Surrogate-model predictions (not simulated directly)

ML-r2SCAN predicts that an amorphous SiO2–HfO2 dielectric stack incorporating a layer of B–Sc–O with cation fractions of 50% B and 50% Sc (remark: a learned potential made the glass; this method failed a lab check; the HfO2 is largely crystalline) has a change in threshold voltage of -0.173 V.